Surrogate-model predictions

Calculations on Mg on Hf's site next to P on O's site in monoclinic HfO2 [P21/c] with estimated HSE (remark: shallow levels aren't counted) yield a (+5/+3) defect level above the top of the valence band of 1.27 eV.
Calculations on Si_i–Fe_i in diamond cubic Si with estimated HSE (remark: shallow levels aren't counted) yield a (+2/+1) defect level above the top of the valence band of 0.15 eV.